Formula & Symmetry & System & Method & Remark & Result \\
\hline
Fm-3m Ir(111) on F-43m SiGe(110) & - & - & ML-r²SCAN+rVV10 & this method failed a lab check & work of separation 4.0 J/m² \\
interface of β-Al0.25In0.5Ga1.25O3 with β-(AlxGa1−x)2O3 (x = 0.375), pseudomorphic on β-Al0.75Ga1.25O3(010) & - & - & an ML model of a dielectric-dependent hybrid with spin–orbit coupling & this method failed a lab check & electron barrier from the first layer into the second 1.2 eV \\
WP2 on SiGe(110) & - & - & ML-r²SCAN with HSE06 band edges & this method failed a lab check & electron barrier 0.6 eV \\
orthorhombic Ba4MgGa3 & Pmm2 & - & ML-DFT-r2SCAN & - & plasma frequency 2.1 eV \\
Ta2Nb15VIr6 & Pm & - & ML-DFT-r2SCAN & - & bulk modulus 237 GPa \\
rhombohedral Pd3Bi4 & R-3m & Pd_Bi + Bi_Pd antisite pair, charge: 0 & ML-r²SCAN+rVV10 & - & energy to exchange two nearby atoms 2.1 eV \\
a-(Ta2O5)0.55(B2O3)0.45 & - & - & ML-r²SCAN+rVV10 & a learned potential made the glass & density 5.5 g/cm³ \\
orthorhombic Y2CuSe & Cmcm & - & ML-DFT-r2SCAN & - & shear modulus 37 GPa \\
In2SbTe5 & P-3m1 & - & ML-r²SCAN+rVV10 & - & formation energy -0.2 eV/atom \\
monolayer SnO on Sn(101) & - & - & ML-r²SCAN+rVV10 & - & unrelaxed work of separation 0.3 J/m² \\
Pm-3m TmTl(100) on P4/mmm TaRu(110) & - & - & ML-r²SCAN+rVV10 & this method failed a lab check & work of separation 3.8 J/m² \\
interface between V(110) and C(001) (diamond type) & - & - & ML-r²SCAN+rVV10 with HSE06 band edges & - & electron barrier 4.1 eV \\